Q: What does ML-r²SCAN shifted to the HSE06 gap give for RaLa2WO7 (P21/c)?
A: The predicted excess of the optical onset over the energy gap is 0.126 eV.

Q: What does ML-r2SCAN give for orthorhombic Au₂Ta₆ScS₁₂ (Imm2)?
A: The elastic stiffness constant C12 is 48 GPa.

Q: What does ML-r²SCAN+rVV10 give for P4/mmm NbRu(111) on Fm-3m HgF2(111)?
A: The shortest nearest-neighbor distance across the interface is 2.00 Å.

Task: estimate the ML-r2SCAN result for trigonal Ir₂CaSrSi₂ (P3̄m1).
Answer: reflectivity for light of wavelength 550 nm 51.5 %